Sr3HfGe2Te2O15 in I41/a | ML-r²SCAN | high-frequency dielectric constant ε∞ (r2SCAN): 3.55
SnRb₂Te₄ in C2/m, No. 12 | ML-r²SCAN and r²SCAN+rVV10 | electronic part of the relative permittivity (εel): 6.67
SnZr₃O₈ in Cmm2, No. 35 | ML-r²SCAN | electronic part of the relative permittivity (εel): 4.55
Bi₄As₂Se₃ in P3̄m1, No. 164 | ML-r²SCAN and r²SCAN+rVV10 | electronic part of the relative permittivity (εel): 30.9
PbBiCuO2S in P4/nmm | ML-r²SCAN | high-frequency dielectric constant ε∞ (r2SCAN): 9.2
K5NpS6 in C2/m | ML-r²SCAN | high-frequency dielectric constant ε∞ (r2SCAN): 4.39
RbLiB₂H₈ in Cmc2₁, No. 36 | ML-HSE | electronic part of the relative permittivity (εel): 2.29
ZrMg2S4 in Pbam | ML-r²SCAN | high-frequency dielectric constant ε∞ (r2SCAN): 6.51
ZnScGaTiO6 in P2/m | ML-r²SCANh | electronic part of the relative permittivity (εel): 4.25
HfLi₂BaSe₄ in I222, No. 23 | ML-r²SCAN and r²SCAN+rVV10 | electronic part of the relative permittivity (εel): 5.12
AuSc₂DyO₆ in Aem2, No. 39 | ML-r²SCAN | high-frequency dielectric constant ε∞ (r2SCAN): 5.09
KScSe2 in R-3m | ML-HSE | electronic part of the relative permittivity (εel): 5.48